# Approximate values from a learned model for possibly hypothetical materials (not first-principles results)

compound	space group	theory	result
HfZr2Au6	C2/m	ML-r2SCAN	plasma frequency 3.2 eV
(10-14) YTiN2 surface	R-3m	ML-r2SCAN	work function 1.9 eV